# Properties predicted by machine learning for possibly hypothetical materials

With ML-DFT (r2SCAN), we obtain for Y8Ti3Al3SnB in P2_1/m an imaginary part of the dielectric constant due to interband transitions at 0.5 eV of 40.1.
With ML-DFT (r2SCAN), we obtain for CaFe2C2 in I4/mmm an imaginary part of the dielectric constant due to interband transitions at 0.5 eV of 30.7.
With ML-DFT (r2SCAN), we obtain for Mg4Cu2AgAl in R-3m an imaginary part of the dielectric constant due to interband transitions at 0.5 eV of 50.
Calculations on LaSc2Ga4 in I4/mmm with ML-DFT (r2SCAN) yield an imaginary part of the dielectric constant due to interband transitions at 0.5 eV of 44.5.
With ML-DFT (r2SCAN), we obtain for TiVWCu in F-43m an imaginary part of the dielectric constant due to interband transitions at 0.5 eV of 85.
Calculations on Pt12CuZn3 in P4/mmm with ML-DFT (r2SCAN) yield an imaginary part of the dielectric constant due to interband transitions at 0.5 eV of 107.
Calculations on Y4Mn5AlCo13 in Pbam with ML-DFT (r2SCAN) yield an imaginary part of the dielectric constant due to interband transitions at 0.5 eV of 72.
With ML-DFT (r2SCAN), we obtain for Al5Ni18Pt3Rh4 in P4/mmm an imaginary part of the dielectric constant due to interband transitions at 0.5 eV of 102.
With ML-DFT (r2SCAN), we obtain for HfTi3GaSi2Au9 in P3_121 an imaginary part of the dielectric constant due to interband transitions at 0.5 eV of 57.
With ML-DFT (r2SCAN), we obtain for Ba2Sr3Ta3Ir7N8 in P4mm an imaginary part of the dielectric constant due to interband transitions at 0.5 eV of 20.1.
With ML-DFT (r2SCAN), we obtain for HfZnAg4 in C2/m an imaginary part of the dielectric constant due to interband transitions at 0.5 eV of 44.1.
Calculations on MgSc3Hg2 in Cmmm with ML-DFT (r2SCAN) yield an imaginary part of the dielectric constant due to interband transitions at 0.5 eV of 35.8.
With ML-DFT (r2SCAN), we obtain for MnAl5Co5Si8Ni3 in P2_1/m an imaginary part of the dielectric constant due to interband transitions at 0.5 eV of 34.9.
With ML-DFT (r2SCAN), we obtain for Ca2Ir2CoAl in Ibam an imaginary part of the dielectric constant due to interband transitions at 0.5 eV of 43.0.
Calculations on Ba2Au4ZnBi3 in P-4m2 with ML-r²SCAN+rVV10 yield an imaginary part of the dielectric constant due to interband transitions at 0.5 eV of 41.8.
With ML-DFT (r2SCAN), we obtain for LaNiGe2Al in I4mm an imaginary part of the dielectric constant due to interband transitions at 0.5 eV of 47.
With ML-DFT (r2SCAN), we obtain for Ta2AgNi3 in Pmm2 an imaginary part of the dielectric constant due to interband transitions at 0.5 eV of 40.0.
Calculations on Mo3Si5B in Cmcm with ML-DFT (r2SCAN) yield an imaginary part of the dielectric constant due to interband transitions at 0.5 eV of 15.9.
With ML-DFT (r2SCAN), we obtain for Mg2Pd9Au in P4/mmm an imaginary part of the dielectric constant due to interband transitions at 0.5 eV of 101.
With ML-r²SCAN+rVV10, we obtain for Sr2RuGa in R3m an imaginary part of the dielectric constant due to interband transitions at 0.5 eV of 41.6.
Calculations on Hf11Sc6Ta3C19 in P-31m with ML-DFT (r2SCAN) yield an imaginary part of the dielectric constant due to interband transitions at 0.5 eV of 26.0.
With ML-DFT (r2SCAN), we obtain for Al3Cu4Ga2 in C2/m an imaginary part of the dielectric constant due to interband transitions at 0.5 eV of 70.
Calculations on In3PdP4 in Immm with ML-DFT (r2SCAN) yield an imaginary part of the dielectric constant due to interband transitions at 0.5 eV of 24.9.
Calculations on Na3Pd4Ge4 in I-43m with ML-DFT (r2SCAN) yield an imaginary part of the dielectric constant due to interband transitions at 0.5 eV of 46.